None of the values below was calculated or measured; each is a machine-learned estimate of what the named method would yield. Some random noise has been added.

Q: What is the ML-predicted hybrid DFT (HSE06) Eb (neutral defects, positive means attraction) for the O-Hf pair (O_i–Hf_i) in bixbyite indium(III) oxide? A: 3.7 eV.
The complex binding energy for neutral defects (positive = bound) for a defect pair of interstitial Co and a vacancy on the La sublattice in rhombohedral lanthanum aluminum oxide (R-3c, rhombohedral), according to ML-predicted hybrid DFT (HSE06), is about 5.7 eV.
For reference, the ML-predicted hybrid DFT (HSE06) binding energy of the complex (neutral defects, positive = bound) for a Cl interstitial paired with a N interstitial in α-stannous oxide is 0.5 eV.
With the ML-predicted hybrid DFT (HSE06) functional, the binding energy (positive if they attract) (between neutral defects) for the Co–F complex (Co$_{i}$–F$_{i}$) in fluorite CeO$_2$ works out to about 3.0 eV.
Here the binding energy (neutral defects, isolated defects minus complex) for a Ba-for-Mg substitution complexed with a Hf-for-Mg substitution in MgO (Fm-3m, cubic) is given by ML-predicted hybrid DFT (HSE06) as 0.8 eV.
Entry for a vanadium interstitial neighboring Co at the Cu position in cuprite cuprous oxide: ML-predicted hybrid DFT (HSE06) binding energy (positive if they attract) (between neutral defects) = 0.8 eV.
Note on a vacancy of Be next to Se on O's site in wurtzite BeO (P63mc): association energy (neutral pair from neutral constituents, positive means attraction) with ML-predicted hybrid DFT (HSE06) is 4.40 eV.
Result for the Ru interstitial adjacent to the vanadium interstitial in C-type scandium oxide, ML-predicted hybrid DFT (HSE06) level, pairing energy for neutral pair from neutral constituents (positive = bound): about 0.4 eV.
